Rough figures, taken from calculations and perturbed at random.

For the complex formed by a missing zinc atom and interstitial hydrogen in zinc-blende ZnS (F-43m), the metastable E(0/-1) - E_VBM at the approximate HSE level of theory is about 0.58 eV.
For reference, the approximate HSE metastable E(+1/0) - E_VBM for C on O's site next to Sn on Hf's site in monoclinic HfO2 (P21/c) is about 3.38 eV.
Turning to a missing gallium atom in monoclinic gallium oxide (remark: v_Ga(+1) can rearrange into a lower defect; the host may rearrange around v_Ga(+1); v_Ga can rearrange into a lower defect), the approximate HSE metastable E(+1/0) - E_VBM amounts to about 1.91 eV.
For the complex formed by a silicon antisite on the carbon site and interstitial oxygen in 4H-silicon carbide (P6₃mc) (remark: the host may rearrange around Si_C–O_i(+4); Si_C–O_i(+4) may not be converged), approximate HSE gives the metastable E(+4/+3) - E_VBM as about 0.6 eV.
The metastable E(+8/+7) - E_VBM obtained with approximate r²SCAN for the complex formed by a sulfur atom occupying an oxygen lattice site and a missing oxygen atom in monoclinic hafnium oxide (P2₁/c) (remark: S_O–v_O(+8) is lower with its parts further apart; S_O–v_O(+8) has rearranged away from the named sites; S_O–v_O(+8) may not be converged; the host may rearrange around S_O–v_O(+8); a level of S_O–v_O may be missing) is -0.4 eV.
For the complex formed by a fluorine atom occupying an oxygen lattice site and interstitial hydrogen in monoclinic zirconia, approximate r²SCAN gives the metastable E(+1/0) - E_VBM as about 1.97 eV.
The value we adopt for the approximate r²SCAN metastable E(+2/+1) - E_VBM of F on O's site next to Y on Sn's site in α-SnO (P4/nmm) (remark: F_O–Y_Sn(+2) has rearranged away from the named sites) is -0.11 eV.
Question: For Ba on Hf's site next to C on O's site in monoclinic HfO2 (P21/c), what is the metastable E(-3/-4) - E_VBM in approximate HSE? Answer: 4.11 eV.
